# ML estimates for real and hypothetical materials (not simulated directly)

Ca₃Se₂S (space group C2/c) by ML-r²SCAN+rVV10 shifted to the HSE06 gap → refractive index at 589 nm 2.33